Estimates, from a fitted model

For each compound: ML-estimated fundamental band gap [electronvolts]; ML-estimated melting temperature T_m [kelvin]; ML-estimated bulk modulus K [GPa]; ML-estimated hardness H [gigapascals]; ML-estimated Debye temperature [K]
Cs₀.₄Rb₀.₆SnI₃ is 1.45 665 13 0.468 116
PrEuCuSe₃ is 1.68 1458 49 1.98 220
CsNb₃(TeO₆)₂ is 3.49 1333 66 5.0 316
HMnC₂.₈₅Si₀.₁₅As₃ is 1.67 674 18 3.40 202
Zn0.25Cd0.75P2 is 2.01 1080 56 5.8 319
Sb₁.₉Ni₀.₁S₂.₈ is 1.49 814 28 1.02 217
ZrB₂O₃F₂ is 5.30 1159 73 8.4 492
Rb₂SiBi₈Se₁₃S₂ is 0.70 945 31 1.01 152
Li₉Mn₆Al₃As₁₀ is 1.26 1366 46 4.18 314
CaSnAs2 is 0.82 1142 47 2.88 225
K₃Nb₂GeSe₁₁ is 1.53 952 20 1.35 173
NaAsSe₆ is 1.82 593 16 0.77 166
K₂Ba₀.₂₅Cs₀.₇₅Nb₂Se₁₁ is 1.58 935 17 1.26 163
Ga₀.₄In₀.₆N is 1.61 1738 150 10.1 459
Cu₁.₉₂Ni₀.₀₈O is 2.36 1480 110 2.19 189
Rb₃CeHg₃AsP₃ is 0.79 1009 32 1.91 167